The numbers that follow are not calculations or measurements: all are machine-learned estimates of what the specified method would give. Some random noise has been added.

Based on ML-hybrid DFT (HSE06), the incremental binding energy (separate cluster and interstitial minus the combined complex, all neutral) for the Mg3V complex in Si after capturing a single Co interstitial is estimated at 2.37 eV.
For Be at a site normally held by Ge in the interfacial region of PdGe (MnP type)/Ge(001) (remark: an idealized interface), the ML-DFT (r2SCAN) interface segregation energy is about -0.88 eV.
Estimated minimum segregation energy (interface minus semiconductor interior, at the most favourable site) for an interface between a-In0.8Nb0.2O1.7 and Si(001) containing Au at an interstitial site (remark: an idealized interface; a learned potential made the glass) (ML-DFT (r2SCAN)): about -2.7 eV.
Next is a complex of the Sc interstitial and a substitutional In impurity at the Si site in zinc-blende SiGe (alloy in an ordered configuration), where ML-hybrid DFT (HSE06) puts the binding energy Eb (energy cost of separating the pair) for neutral defects at 2.1 eV.
